These calculated values have been blurred a little, so none is exact.

The approximate r2SCAN prediction for the binding energy E$_{b}$ (F$_\text{O}^{•}$ + Sb$_\text{Ge}^{•}$ → (F$_\text{O}$-Sb$_\text{Ge}$)$^{••}$, energy released on pairing) of a nearest-neighbor F$_\text{O}$–Sb$_\text{Ge}$ pair in argutite (germanium(IV) oxide) is about -0.75 eV.
According to approximate HSE06, the binding energy E$_{b}$ (Fermi level at the host's own trapped hole's level, energy released on pairing) for a nearest-neighbor Ta$_\text{Zr}$–V$_\text{O}$ pair in monoclinic zirconium(IV) oxide equals about -0.42 eV.
System: a nearest-neighbor Li$_\text{Mg}$–Na$_\text{Mg}$ pair in magnesium monoxide (Fm$\bar{3}$m); functional: approximate HSE06; binding energy E$_{b}$ (Li$_\text{Mg}^{×}$ + Na$_\text{Mg}^{×}$ → (Li$_\text{Mg}$-Na$_\text{Mg}$)$^{×}$, energy released on pairing): 0.53 eV.
The binding energy E$_{b}$ (H$_\text{i}$′ + N$_\text{i}$′′′ → (H$_\text{i}$-N$_\text{i}$)′′′′, energy released on pairing) that approximate r2SCAN assigns to a nearest-neighbor H$_\text{i}$–N$_\text{i}$ pair in monoclinic hafnium(IV) oxide (remark: the host may rearrange around H_i–N_i(-4); H_i–N_i(-4) may not be converged; H_i–N_i can rearrange into a lower defect; N_i(-3) can rearrange into a lower defect; the host may rearrange around N_i(-3); N_i can rearrange into a lower defect) is -0.03 eV.
The approximate PBE0 number for the binding energy E$_{b}$ (N$_\text{O}^{•}$ + N$_\text{O}^{•}$ → (N$_\text{O}$-N$_\text{O}$)$^{••}$, energy released on pairing) of a nearest-neighbor N$_\text{O}$–N$_\text{O}$ pair in sapphire (aluminum(III) oxide) is 2.70 eV.
For the binding energy E$_{b}$ (Fermi energy at mid-gap, energy released on pairing) for La on Hf's site next to La on Hf's site in HfZrO4 (Pc, an ordered alloy) (remark: La_Hf–La_Hf(-2) can rearrange into a lower defect; La_Hf–La_Hf can rearrange into a lower defect), the approximate HSE06 value is -0.44 eV.
Approximate HSE06 predicts the binding energy E$_{b}$ (F$_\text{O}^{×}$ + V$_\text{O}$′ → (F$_\text{O}$-V$_\text{O}$)′, energy released on pairing) for F on O's site next to a vacancy of O in monoclinic ZrO2 (P21/c) to be 0.62 eV.
Note on La on Hf's site next to Lu on Hf's site in monoclinic HfO2 (P21/c) (remark: the host may rearrange around La_Hf–Lu_Hf(0)): binding energy E$_{b}$ (La$_\text{Hf}^{×}$ + Lu$_\text{Hf}^{×}$ → (La$_\text{Hf}$-Lu$_\text{Hf}$)$^{×}$, energy released on pairing) with approximate HSE06 is about 0.77 eV.
The binding energy E$_{b}$ (Si$_\text{In}^{•}$ + Si$_\text{In}^{•}$ → (Si$_\text{In}$-Si$_\text{In}$)$^{••}$, energy released on pairing) that approximate r2SCAN assigns to a nearest-neighbor Si$_\text{In}$–Si$_\text{In}$ pair in CuAu-I ordered InGaAs$_{2}$ (P$\bar{4}$m2, alloy with ordered site occupancy) is -0.30 eV.
The predicted binding energy E$_{b}$ (Mg$_\text{Ti}^{×}$ + Nb$_\text{Ti}^{•}$ → (Mg$_\text{Ti}$-Nb$_\text{Ti}$)$^{•}$, energy released on pairing) for a nearest-neighbor Mg$_\text{Ti}$–Nb$_\text{Ti}$ pair in tetragonal strontium titanium trioxide (I4/mcm) (remark: sensitive to the host's soft mode; the perfect host can distort, which the reference lacks; the host may rearrange around Mg_Ti–Nb_Ti(+1); the host may rearrange around Mg_Ti(0)), using approximate HSE06, is about -0.30 eV.
Going by approximate HSE06, the binding energy E$_{b}$ (Sc$_\text{Ce}^{×}$ + V$_\text{O}^{••}$ → (Sc$_\text{Ce}$-V$_\text{O}$)$^{••}$, energy released on pairing) for a nearest-neighbor Sc$_\text{Ce}$–V$_\text{O}$ pair in ceria (ceric oxide) should be about 0.59 eV.
The binding energy E$_{b}$ (F$_\text{O}^{•}$ + H$_\text{i}$′ → (F$_\text{O}$-H$_\text{i}$)$^{×}$, energy released on pairing) for a nearest-neighbor F$_\text{O}$–H$_\text{i}$ pair in α-aluminum(III) oxide (R$\bar{3}$c), according to approximate PBE0, is about 0.86 eV.
